formula; space group; system; functional; remark; result
(121)-oriented LaCdTe2F surface; Pnma; -; ML-DFT-r2SCAN; -; specific surface energy 0.41 J/m2
ZnP2(001)/InN(0001)A; -; -; ML-r2SCAN+rVV10; this method failed a lab check; ideal work of separation 1.74 J/m2
La3Sc3Al2O12; P-1; point defect Zr_Sc; ML-r2SCAN with HSE06 band edges; further charges may be stable; (0/1−) thermodynamic transition level above the valence band edge 5.46 eV
ScNiSi/α-Ga2O3(0001); -; -; ML-r2SCAN with HSE06 band edges; this method failed a lab check; Schottky barrier to the conduction band 0.09 eV